largely disordered Mg3Ba on amorphous SiO2 was studied in ML-r2SCAN meta-GGA (remark: a learned potential made the glass), where its unrelaxed work of separation equals 2.30 J/m².

crystalline OsWN₂ deposited on a-ZrO₂ was studied in ML-r2SCAN meta-GGA (remark: a learned potential made the glass), where its unrelaxed work of separation equals 2.00 J/m².

Within ML-r2SCAN meta-GGA, crystalline HfC on amorphous SiO2 (remark: a learned potential made the glass) is found to have a unrelaxed work of separation of 1.02 J/m².

Within ML-r2SCAN meta-GGA, largely disordered Hf3Pd on amorphous Al2O3 (remark: a learned potential made the glass) is found to have a unrelaxed work of separation of 4.07 J/m².

GaIr on amorphous ZrO2 was studied in ML-r2SCAN meta-GGA (remark: a learned potential made the glass), where its unrelaxed work of separation equals 1.35 J/m².

La₃Ru deposited on a-HfO₂ was studied in ML-r2SCAN meta-GGA (remark: a learned potential made the glass), where its unrelaxed work of separation equals 2.89 J/m².

Zn₃Sn deposited on a-HfSiO₄ was studied in ML-r2SCAN meta-GGA (remark: a learned potential made the glass), where its unrelaxed work of separation equals 0.34 J/m².

Within ML-r2SCAN meta-GGA, crystalline HfIrC2 on amorphous HfO2 (remark: a learned potential made the glass) is found to have a unrelaxed work of separation of 2.18 J/m².

Sc₃Ti deposited on a-Al₂O₃, interfacial oxygen 2 nm⁻² was studied in ML-r2SCAN meta-GGA (remark: a learned potential made the glass), where its unrelaxed work of separation equals 4.12 J/m².

Within ML-r2SCAN meta-GGA, Ir₃Cd deposited on a-ZrO₂ (remark: a learned potential made the glass) is found to have a unrelaxed work of separation of 1.27 J/m².

Mg₃La deposited on a-HfSiO₄ was studied in ML-r2SCAN meta-GGA (remark: a learned potential made the glass), where its unrelaxed work of separation equals 1.87 J/m².

LaSi deposited on a-HfSiO₄ was studied in ML-r2SCAN meta-GGA (remark: a learned potential made the glass), where its unrelaxed work of separation equals 2.11 J/m².

largely disordered Tl₃Ni deposited on a-Al₂O₃ was studied in ML-r2SCAN meta-GGA (remark: a learned potential made the glass), where its unrelaxed work of separation equals 0.38 J/m².

NiTa deposited on a-HfO₂ was studied in ML-r2SCAN meta-GGA (remark: a learned potential made the glass), where its unrelaxed work of separation equals 3.00 J/m².

Within ML-r2SCAN meta-GGA, largely disordered Hf₃Ba deposited on a-Al₂O₃, interfacial oxygen 4.5 nm⁻² (remark: a learned potential made the glass) is found to have a unrelaxed work of separation of 2.96 J/m².

Sb₃Si deposited on a-ZrO₂ was studied in ML-r2SCAN meta-GGA (remark: a learned potential made the glass), where its unrelaxed work of separation equals 0.48 J/m².